Task: estimate the ML-r²SCAN result for Mg14Ta5CrGa21Ir7 [#42].
Answer: shear modulus 65 GPa